* ZnSeO$_{3}$ [P2$_{1}$/c, monoclinic]: ML-r²SCAN splitting of the top two valence bands 0.001 eV
* MgTi5Co4 [P4/mmm]: ML-r²SCAN CIE 1976 lightness 76.2